Estimated by a model fitted to DFT

hexagonal NbSi₂(101̄1) deposited on orthorhombic CuTe(001)
functional: ML-predicted r2SCAN+rVV10
work of separation: 1.1 J/m2

rhombohedral GeSb₂Te₄(0001) deposited on rhombohedral ZnGeO₃(0001)
functional: ML-predicted r2SCAN+rVV10
work of separation: 0.4 J/m2

fcc Pt(100) deposited on tetragonal Tb₂O₂Te(101)
functional: ML-predicted r2SCAN+rVV10
remark: this method failed a lab check: work of separation
work of separation: 2.1 J/m2

hexagonal Zr₅Si₃(101̄0) deposited on cubic LaS(100)
functional: ML-predicted r2SCAN+rVV10
work of separation: 2.1 J/m2

Rh(001) bonded to BaO-terminated BaSnO₃(001) (cubic perovskite structure)
functional: ML-predicted r2SCAN+rVV10
remark: this method failed a lab check: a work of adhesion's change between two substrates
work of separation: 1.1 J/m2

W(110) bonded to CaWO₄(112) (scheelite structure)
functional: ML-predicted r2SCAN+rVV10
remark: this method failed a lab check: a work of adhesion's change between two substrates
work of separation: 1.2 J/m2

CuPd(110) bonded to TaN-terminated TaN(101̄1) (tungsten carbide structure)
functional: ML-predicted r2SCAN+rVV10
remark: this method has passed no lab check, and failed one on pairs that react
work of separation: 3.1 J/m2

orthorhombic YSi(001) deposited on MAX-phase Zr₂InN(0001)
functional: ML-predicted r2SCAN+rVV10
work of separation: 2.8 J/m2

P3121 AlAsO4(01-12) on R-3c AlF3(10-14)
functional: ML-predicted r2SCAN+rVV10
work of separation: 1.3 J/m2

cubic PbTiO₃(100) deposited on monoclinic Bi₂In₄S₉(100)
functional: ML-predicted r2SCAN+rVV10
work of separation: 0.5 J/m2

orthorhombic Ge₂ON₂(110) deposited on rock-salt KF(100)
functional: ML-predicted r2SCAN+rVV10
work of separation: 1.1 J/m2

NaCl-type NdTe(100) deposited on orthorhombic BaGeO₃(001)
functional: ML-predicted r2SCAN+rVV10
remark: this method failed a lab check: work of separation
work of separation: 0.8 J/m2

orthorhombic RuB₂(100) deposited on orthorhombic Ag₃Sn(001)
functional: ML-predicted r2SCAN+rVV10
work of separation: 2.4 J/m2

Ce(001) bonded to Si-terminated W₅Si₃(110) (W5Si3 structure)
functional: ML-predicted r2SCAN+rVV10
remark: this method has passed no lab check, and failed one on pairs that react
work of separation: 2.9 J/m2

rock-salt TbAs(100) deposited on 1:2 ordered perovskite Ba₃MgNb₂O₉(011̄1)
functional: ML-predicted r2SCAN+rVV10
remark: this method failed a lab check: work of separation
work of separation: 1.9 J/m2

cubic PbS(111) deposited on cubic C(111)
functional: ML-predicted r2SCAN+rVV10
work of separation: 1.1 J/m2

P42/mnm CoGa3(001) on Fm-3m Ir(100)
functional: ML-predicted r2SCAN+rVV10
work of separation: 4.9 J/m2

δ-Ni₂Si(100) deposited on tetragonal Ta₂Ni(110)
functional: ML-predicted r2SCAN+rVV10
work of separation: 5.1 J/m2

B2 TiTc(100) deposited on cubic NaCl(100)
functional: ML-predicted r2SCAN+rVV10
remark: this method failed a lab check: work of separation
work of separation: 0.5 J/m2

trigonal CaO₂H₂(0001) deposited on orthorhombic PdF₄(100)
functional: ML-predicted r2SCAN+rVV10
work of separation: 1 J/m2

tetragonal LaCuOS(001) deposited on tetragonal HfO₂(100)
functional: ML-predicted r2SCAN+rVV10
work of separation: 1.1 J/m2

tetragonal TaAs(001) deposited on rhombohedral KLaS₂(101̄1)
functional: ML-predicted r2SCAN+rVV10
remark: this method failed a lab check: work of separation
work of separation: 1.3 J/m2

B2 VTc(100) deposited on body-centered tetragonal In(101)
functional: ML-predicted r2SCAN+rVV10
work of separation: 3.2 J/m2

B2 HoMg(100) deposited on B₂₇-TiB(001)
functional: ML-predicted r2SCAN+rVV10
work of separation: 3.4 J/m2